Surrogate-model predictions

Calculations on the 1NN complex of N occupying one O site with the V_O defect in monoclinic HfO2 in P21/c with estimated HSE06 (remark: shallow levels aren't counted) yield a transition level above valence band (+7/+6) of 0.21 eV.
Calculations on Mg on the Ca sublattice paired with O on the F sublattice at nearest-neighbour distance in cubic CaF2 with ML-estimated HSE06 (remark: shallow levels aren't counted) yield a thermodynamic +1/0 level above the valence band of 2.32 eV.
Calculations on Ta substituting for Cd immediately neighbouring the Cl_Te substitutional defect in zinc-blende CdTe with ML-HSE06 (remark: shallow levels aren't counted) yield a +2/+1 level relative to the VBM of 1.42 eV.
With ML-HSE06, we obtain for molybdenum on the titanium site next to a S_O substitution in anatase (TiO2) (remark: shallow levels aren't counted) a ε(+6/+4) − E_V of 1.77 eV.
With estimated HSE06, we obtain for the Fe_Zr-Nb_Zr complex in monoclinic ZrO2 (remark: shallow levels aren't counted) a position of the +2/+1 level above the VBM of 0.71 eV.
With ML-HSE06, we obtain for O on N's site next to Sc on Si's site in β-Si3N4 in P63/m (remark: shallow levels aren't counted) a transition level above valence band (-2/-4) of 5.72 eV.
Calculations on In replacing an Al atom paired with Mn at an Al site in wurtzite AlN with ML-estimated HSE06 (remark: shallow levels aren't counted) yield a ε(+2/+1) referenced to the valence band edge of 0.66 eV.
Calculations on Be on the Si sublattice as a nearest neighbour of C at a site normally held by O in alpha-quartz SiO2 in P3221 with ML-estimated HSE06 (remark: shallow levels aren't counted) yield a E(0/-1) − E_VBM of 4.85 eV.
Calculations on phosphorus at an oxygen site next to interstitial hydrogen in β-Ga2O3 with ML-predicted HSE06 (remark: shallow levels aren't counted) yield a +6/+4 level, VBM-referenced of 1.06 eV.
Calculations on the 1NN complex of an extra F atom between lattice sites with an empty As lattice site in In0.5Ga0.5As, with In and Ga in alternate (001) planes (the real alloy is mostly random) with surrogate HSE06 (remark: shallow levels aren't counted) yield a position of the +1/0 level above the VBM of 0.09 eV.
Calculations on In on Ge's site next to interstitial vanadium (V, which isn't a vacancy) in diamond-cubic Ge in Fd-3m with surrogate HSE (remark: shallow levels aren't counted) yield a trap level E_t − E_v (0/1+) of 0.55 eV.
With ML-HSE06, we obtain for the Cd_Hf-Sr_Hf pair in Hf0.5Zr0.5O2 in hafnia's polar orthorhombic form, with Hf and Zr in alternate (001) planes (remark: shallow levels aren't counted) a ε(-2/-4) − E_V of 1.83 eV.
Calculations on an O atom occupying a C site paired with substitutional Sn on the Si sublattice in 4H-SiC with ML-HSE06 (remark: shallow levels aren't counted) yield a transition level above valence band (+2/+1) of 1.73 eV.
Calculations on the C_O substitutional defect and Sb on the Al sublattice on neighbouring sites in α-Al2O3 with ML-estimated HSE06 (remark: shallow levels aren't counted) yield an energy of the +2/+1 transition above the valence band top of 2.25 eV.
Calculations on F at a S site paired with Te on the S site in 2H-MoS2 with ML-HSE06 (remark: shallow levels aren't counted) yield a 0/-1 level relative to the VBM of 1.18 eV.
Calculations on a complex of a Cd_Sn substitution and O replacing a Sn atom in rutile SnO2 in P42/mnm with ML-estimated HSE06 (remark: shallow levels aren't counted) yield a transition level for +2/+1 relative to the VBM of 0.3 eV.